{"formula": "Na2V3CoIr2O12", "sg": "C2/m, #12", "xc": "ML-r2SCAN+U", "hole effective mass mh* [m0]": 3.5}
{"formula": "NbSe2–single-layer SnSe2 interface", "xc": "ML-r2SCAN+rVV10 with HSE06 band edges", "remark": "this method failed a lab check", "Ec − EF at the interface [eV]": 0.61}
{"formula": "RbBa6SrBi3Te3", "sg": "R3, #146", "xc": "ML-G0W0 with spin-orbit coupling", "predicted band gap Eg [eV]": 1.71}
{"formula": "(110) TiRuRh6 surface", "sg": "P4/mmm, #123", "xc": "ML-r²SCAN", "E_vac − EF [eV]": 4.46}
{"formula": "CsB2C4N5", "sg": "Cm, #8", "xc": "ML-r²SCAN", "hole effective mass mh* [m0]": 3.4}
{"formula": "Ti(0001) on a MgWO4(010) substrate", "xc": "ML-r2SCAN+rVV10 with HSE06 band edges", "Ec − EF at the interface [eV]": 0.58}
{"formula": "CoGe(100)/LaRhO3(001) stack", "xc": "ML-r2SCAN+rVV10 with HSE06 band edges", "remark": "this method failed a lab check", "Ec − EF at the interface [eV]": 0.87}
{"formula": "film of monoclinic MoO2(010) on Ba3P4(100)", "xc": "ML-r2SCAN+rVV10", "remark": "this method failed a lab check", "work of separation (WoS) [J m-2]": 1.39}
{"formula": "Ru(0001)–single-layer PbI2 interface", "xc": "ML-r2SCAN+rVV10", "Wad (unrelaxed) [J m-2]": 0.71}
{"formula": "Hf3P4", "sg": "I-43d", "case": "temperature: 300", "xc": "ML-r²SCAN", "direction-averaged phonon thermal conductivity of the isotopically pure crystal at 300 K from the Boltzmann transport equation with r2SCAN [W/m-K]": 5.9}
{"formula": "amorphous Sb44Se56", "xc": "an ML model of a learned potential", "density (d) [g/cc]": 5.24}
{"formula": "Ba2MnTiO5", "sg": "Ima2, #46", "xc": "ML-r²SCAN", "predicted band gap Eg [eV]": 1.23}
{"formula": "MgS", "sg": "F-43m", "case": "Mg on S's site", "xc": "ML-HSE06", "remark": "further charges may be stable", "E(+/0) - E_VBM [eV]": 3.35}
{"formula": "TaS2–single-layer MoSe2 interface", "xc": "ML-r2SCAN+rVV10", "Wad (unrelaxed) [J m-2]": 0.35}
{"formula": "Pnma CaTiO3(100) on Pca21 HfO2(110), fit 3", "xc": "ML-r2SCAN+rVV10 with HSE06 band edges", "valence band offset ΔEv (positive if lower in the substrate) [eV]": -0.15}
{"formula": "Rh(100)–single-layer WSe2 interface", "xc": "ML-r2SCAN+rVV10", "Wad (unrelaxed) [J m-2]": 1.35}
{"formula": "Li2Ni6Te16Rh", "sg": "Pmma, #51", "xc": "ML-r²SCAN", "predicted band gap Eg [eV]": 0.00}
{"formula": "GeSiS", "sg": "Pmn21, #31", "xc": "ML-r2SCAN+rVV10", "direction-averaged phonon thermal conductivity of the isotopically pure crystal at 300 K from the Boltzmann transport equation with r2SCAN [W/m-K]": 22.6}
{"formula": "Ti2Sn3O10", "sg": "Cmmm, #65", "case": "neutral O vacancy (V_O), O-rich", "xc": "ML-r²SCAN", "formation enthalpy [eV]": 4.07}
{"formula": "La4N2Te3", "sg": "C2/m", "xc": "ML-r2SCAN and r2SCAN+rVV10", "static dielectric constant": 18.9}
{"formula": "Al2Si2O7", "sg": "C2/c", "case": "F on O's site, in the growth that favours it most", "xc": "ML-r2SCAN with HSE06 band edges", "remark": "further charges may be stable", "formation energy for EF in the middle of the band gap [eV]": 0.61}
{"formula": "F-43m TiNiSn(110) on P-4m2 InGaP2(112) [zincblende (110)]", "xc": "ML-r2SCAN+rVV10 with HSE06 band edges", "valence band offset ΔEv (positive if lower in the substrate) [eV]": 0.58}
{"formula": "film of Ni(111) on SnSe(010) (Cmcm)", "xc": "ML-r2SCAN+rVV10", "remark": "this method failed a lab check", "work of separation (WoS) [J m-2]": 1.54}
{"formula": "interface of GaSb0.875As0.125 with CdSe0.25S0.75, strained to InAs (001)", "xc": "ML-HSE06 + SOC", "remark": "this method failed a lab check", "conduction band offset ΔEc (positive if lower in the first layer) [eV]": -0.45}